# Properties predicted by machine learning for known or invented materials (not calculations)

At the ML-HSE06 level, a (100)-oriented surface of KAgSnGeS5 (space group Pc) (from the bulk band edges) shows an ionization potential of 6.2 eV.
At the ML-r²SCAN level, the (110) surface of Sc3Si6N11 (space group P4bm) (from the bulk band edges) shows an ionization potential of 4.7 eV.
According to ML-r2SCAN+U, the (100) surface of Sr3CaTa2Mn2O12 (space group P21/c) (from the bulk band edges) has an ionization potential of 5.0 eV.
At the ML-r2SCAN+rVV10 level, a (010)-oriented surface of Ba3PtZrSe3S3 (space group Cc) (from the bulk band edges) shows an ionization potential of 4.2 eV.
At the ML-HSE06 level, a (110)-oriented surface of Cu5GaO4 (space group P21/c) (from the bulk band edges) shows an ionization potential of 5.6 eV.
At the ML-HSE06 level, a (010)-oriented surface of SnScCuTe3 (space group Cm) (from the bulk band edges) shows an ionization potential of 4.8 eV.
At the ML-r²SCAN level, a (102)-oriented surface of CoSi3P3 (space group P21) (from the bulk band edges) shows an ionization potential of 5.7 eV.
According to ML-HSE06, a (111)-oriented surface of Ba2MgPuO6 (space group Fm-3m) (from the bulk band edges) has an ionization potential of 4.7 eV.